Approximate values: calculated results with some random noise added.

For reference, the approximate r2SCAN+rVV10 with HSE06 band edges valence offset (film less substrate) for an AlGaN₂(100) [wurtzite (11-20)]/zinc-blende BN(110) heterostructure is about 0.3 eV.
In the approximate r2SCAN+rVV10 with HSE06 band edges description of a La₂O₂S(0001)/MgBe₂N₂(0001) heterostructure, the valence offset (film less substrate) is about -1.7 eV.
The approximate r2SCAN+rVV10 with HSE06 band edges valence offset (film less substrate) for a BeAl₂O₄(100)/P(010) heterostructure is about -1.43 eV.
For P42/mnm RuIn3(101) on P21/m ZrS3(001), the approximate r2SCAN+rVV10 with HSE06 band edges valence offset (film less substrate) is about 1.0 eV.
The valence offset (film less substrate) that approximate r2SCAN+rVV10 with HSE06 band edges assigns to a Sc₂O₃(110)/AlInP₂(112) [zincblende (110)] heterostructure is -1.65 eV.
Evaluating the valence offset (film less substrate) for an In₄Sn₃O₁₂(011̄)/ZrS₂(0001) heterostructure with approximate r2SCAN+rVV10 with HSE06 band edges gives about -1.1 eV.
The approximate r2SCAN+rVV10 with HSE06 band edges data give the valence offset (film less substrate) for I41/amd ZrSiO4(110) on C2/m Ga2O3(100) as about -1.5 eV.
For an YNiSb(110)/NdScO₃(100) heterostructure (remark: 4f levels left out), we find the approximate r2SCAN+rVV10 with HSE06 band edges valence offset (film less substrate) to be 3.82 eV.
Entry for a TiO₂(110) (P4₂/mnm)/CdSiAs₂(101) heterostructure: approximate r2SCAN+rVV10 with HSE06 band edges valence offset (film less substrate) = -2.46 eV.
Approximate r2SCAN+rVV10 with HSE06 band edges valence offset (film less substrate) for P-1 Nb2Se9(010) on R-3m Ba2NF(01-12): -0.43 eV.
The entry for I-42d CdSnP2(100) on Pnnm FeP2(101) records the approximate r2SCAN+rVV10 with HSE06 band edges valence offset (film less substrate) as about 0.30 eV.
As for F-43m ZnSe(110) on P-3m1 CaMg2N2(10-11), the valence offset (film less substrate) with approximate r2SCAN+rVV10 with HSE06 band edges comes out at -0.64 eV.
